orthorhombic C2 Ta1 Zr1 (Pnma) | ML-r2SCAN, quasi-harmonic to first order | direction-averaged linear expansion coefficient αL(300 K) computed with the r2SCAN functional: 5.3 ppm/°C
tetragonal S1 Sc2 Se14 Zn2 (P4/nmm), at 300 K | ML-r2SCAN+rVV10 | isotopically pure lattice thermal conductivity: 1.16 W/(m K)
amorphous Si72Al24Ca4 oxynitride with 65% N | ML-r2SCAN (remark: a learned potential made the glass) | DC dielectric constant: 8.3
Y(0001)–Ta-terminated Ta2N(0001) (ε-Fe2N type) interface | ML-r2SCAN+rVV10 (remark: this method failed a lab check) | work of separation: 3.51 J/m²
Ho2O2Te (I4/mmm) | ML-G0W0 with spin-orbit coupling (remark: 4f levels left out) | predicted band gap: 2.06 eV
Pb(111) on OsO2(110) (rutile structure) | ML-r2SCAN+rVV10 (remark: this method failed a lab check) | work of separation: 1.54 J/m²
hexagonal silicon carbide (P63mc), As atom occupying a C lattice site | ML-HSE06 (remark: further charges may be stable) | transition level ε(+1/0) measured from the VBM: 2.91 eV
Ge2As2Te5(0001)/trigonal SiO2(10-10) | ML-r2SCAN+rVV10 with HSE06 band edges | valence band offset Ev(Ge2As2Te5) − Ev(SiO2): 4.01 eV